Every entry in this file is a machine-learned estimate of what the listed functional would return, not a calculated or measured result. Some random noise has been added.

Here the complex binding energy for neutral pair from neutral constituents (positive means attraction) for the Sc interstitial next to the Na interstitial in zinc-blende GeSi (alloy in an ordered configuration) is given by ML-estimated HSE06 as 1.19 eV.
With the ML-estimated r2SCAN functional, the segregation energy per dopant atom for oxygen at an interstitial site at the junction of Nb3Ga2 (relaxed from COD 1523839) and Si(110) (remark: an idealized interface) works out to -0.63 eV.
The binding energy (positive if they attract) (between neutral defects) that ML-estimated HSE06 assigns to Ru at an interstitial site next to Si-site vanadium in zincblende Si₀.₅Ge₀.₅ (F4̄3m, alloy in an ordered configuration) is about 1.27 eV.
The ML-estimated r2SCAN result for the segregation energy per atom (most stable interface position minus a position inside the semiconductor) of the Cr3Si/Si(110) heterointerface hosting tin on a host lattice site (remark: an idealized interface) is -0.1 eV.
Property: interfacial dopant segregation energy; system: an interface between a-Hf0.5Zr0.5O1.45N0.36 and Si(001) containing the Zn_i defect (remark: an idealized interface; a learned potential made the glass); ML-estimated r2SCAN value: -2.5 eV.
Q: What is the ML-estimated HSE06 total binding energy (fully separated minus clustered, neutral charge states throughout) for the vacancy-dopant cluster AlAs3V in germanium (Ge)? A: 5.2 eV.
According to ML-estimated HSE06, the E_bind (neutral defects, positive means attraction) for a Mn–Co defect pair (Mn_i–Co_Ga) in InGaZnO4 (IGZO) (P2/m, No. 10, an ordered alloy) equals 1.63 eV.
Q: What is the ML-estimated r2SCAN work of separation for NiAl(110) deposited over fluorine at a dose of 9.7e14 cm^-2 on Ni2Si(210) (remark: not checked against measurements)? A: 0.09 J/m^2.
The E_bind (neutral pair from neutral constituents, positive means attraction) that ML-estimated HSE06 assigns to interstitial Pt adjacent to W at a substitutional site (Ptᵢ–W_Ge) in Ge is 1.39 eV.
